Surrogate-model predictions

Crystal  Theory  Remark  Work of separation [J m⁻²]
P6/mmm AlB2(10-11) on I-42d CuGaSe2(101)  surrogate r²SCAN+rVV10  this method failed a lab check: work of separation  1